# Estimates from a network trained on simulations for real and hypothetical materials (not calculations)

We ran ML-DFT-r2SCAN on BaBi₆O₄(PO₄)₄ (P-1, #2) and found that its mean longitudinal polar phonon is 46 meV. We ran ML-DFT-r2SCAN on Ti₃GaO (Pm-3m, #221) and found that its resistivity times mean free path is 13 ×10⁻¹⁶ Ω m².